A fitted model's guesses for possibly hypothetical materials (not first-principles results):

tetragonal Ge₂Si (No. 96), (001) surface plane
functional: ML-r2SCAN
IP: 5.02 eV

BaGa2Sn4 (Cmmm)
functional: ML-r2SCAN
Drude plasma energy ħΩ_p: 5.54 eV